Estimated by a model fitted to DFT

| crystal | method | remark | result |
|---|---|---|---|
| hexagonal NiSb(10-10) on a cubic Pt(100) substrate | ML-r2SCAN+rVV10 | - | separation work 2.85 J/m2 |
| TaN(10-10) (P-6m2) on an orthorhombic SrZnO2(100) substrate | ML-r2SCAN+rVV10 | this method failed a lab check: work of separation | separation work 1.05 J/m2 |
| cubic Pd3Sn(111) on a cubic Co2MnGa(110) substrate | ML-r2SCAN+rVV10 | - | separation work 3.45 J/m2 |
| cubic TiRu(110) on a cubic PdSb2(110) substrate | ML-r2SCAN+rVV10 | - | separation work 2.99 J/m2 |
| trigonal ZrS2(0001) on a tetragonal HfO2(101) substrate | ML-r2SCAN+rVV10 | - | separation work 0.48 J/m2 |
| orthorhombic CoGe2(110) on an orthorhombic IrGe(001) substrate | ML-r2SCAN+rVV10 | - | separation work 2.71 J/m2 |
| P63/mmc Ti3Al(20-21) on Fm-3m Au(100) | ML-r2SCAN+rVV10 | - | separation work 3.88 J/m2 |
| C-terminated W2C(110) with a Ba(110) overlayer | ML-r2SCAN+rVV10 | this method has passed no lab check, and failed one on pairs that react | ideal work of separation (W_sep) 2.22 J/m2 |